Machine-learning estimates, not calculations

Q: What does ML-HSE06 give for N on O's site next to N on O's site in monoclinic HfO2?
A: The binding energy (positive if they attract) (Fermi level at the host's own trapped hole's level) is -2.02 eV.